{"formula": "SrGe(VO4)2 (112)", "sg": "C2/m", "case": "from the bulk band edges", "xc": "ML-HSE06", "ionisation energy [eV]": 8.99}
{"formula": "cubic LuRh2 (110) contact to hexagonal MoS2 (0001), coincidence cell 2", "xc": "ML-r²SCAN+rVV10 with HSE06 band edges", "remark": "this method failed a lab check", "Schottky barrier Φn [eV]": 0.56}
{"formula": "single-layer MoS2/a-Dy0.5Y0.5O1.29N0.14 interface", "xc": "ML-r²SCAN with hybrid band edges", "remark": "a learned potential made the glass; this method failed a lab check; 4f levels left out", "conduction-edge offset (Dy0.5Y0.5O1.29N0.14 relative to MoS2) [eV]": 3.07}
{"formula": "Ag3In/AlN (0001) Schottky contact", "xc": "ML-r2SCAN", "specific interface energy γi [J m⁻²]": 1.86}
{"formula": "Ti9Ni2Ru18B8", "sg": "P4/mbm", "xc": "ML-r2SCAN", "predicted band-gap energy [eV]": 0.00}
{"formula": "Tl2Ga4O9", "sg": "P3c1", "xc": "ML-optB86b-vdW", "predicted band-gap energy [eV]": 0.60}
{"formula": "double perovskite barium indium niobate", "case": "P_O defect", "xc": "ML-r²SCAN with HSE06 band edges", "remark": "further charges may be stable", "transition level ε(−/0) measured from the VBM [eV]": 2.68}
{"formula": "Bi3Al5O12", "sg": "Ia-3d", "case": "interstitial In", "xc": "an ML model of the study of a defect (r²SCAN, against HSE06's band edges, with one trapped carrier's self-interaction removed)", "remark": "further charges may be stable", "formation energy of the defect with the Fermi level at mid-gap, under growth conditions that favour it [eV]": 5.91}
{"formula": "LaGaO3/Na0.5Ag0.5Nb0.75Sb0.25O3 heterojunction, coherently strained to (001)-oriented CaTiO3", "xc": "an ML model of a dielectric-dependent hybrid+SOC", "remark": "this method failed a lab check", "valence-band edge of LaGaO3 above that of Na0.5Ag0.5Nb0.75Sb0.25O3 [eV]": -0.82}
{"formula": "In0.75Al0.25As0.3125P0.125Sb0.5625/Zn0.125Cd0.25Mg0.625Te on CdTe(110)", "xc": "ML-HSE06+SOC", "remark": "this method failed a lab check", "conduction-band edge of Zn0.125Cd0.25Mg0.625Te above that of In0.75Al0.25As0.3125P0.125Sb0.5625 [eV]": 1.22}
{"formula": "In3GaO6", "sg": "Pnma", "xc": "ML-r2SCAN", "ε∞": 4.35}
{"formula": "β-Al1.25In0.25Ga0.5O3/β-Al1.25Ga0.75O3 heterojunction, coherently strained to (−201)-oriented β-AlIn0.25Ga0.75O3", "xc": "an ML model of a dielectric-dependent hybrid+SOC", "remark": "this method failed a lab check", "valence-band edge of β-Al1.25In0.25Ga0.5O3 above that of β-Al1.25Ga0.75O3 [eV]": 0.19}
{"formula": "Pd2B/InP (110) Schottky contact", "xc": "ML-r2SCAN", "specific interface energy γi [J m⁻²]": 0.42}
{"formula": "Cu3Au (111) coating on LaInO3 (100)", "xc": "ML-r²SCAN+rVV10 with HSE06 band edges", "Schottky barrier Φn [eV]": 1.72}
{"formula": "Zr2ZnGa", "sg": "P2_1/m", "case": "paired Zr-on-Ga and Ga-on-Zr antisites, charge: 0", "xc": "ML-r2SCAN", "energy required to interchange two atoms on nearby lattice sites [eV]": 2.26}
{"formula": "amorphous Ge–Al–O–N (22.6 at.% Ge, 16.4 at.% Al, 43.3 at.% O and 17.7 at.% N)", "xc": "ML-r²SCAN+rVV10", "remark": "a learned potential made the glass", "density [g/cm3]": 4.08}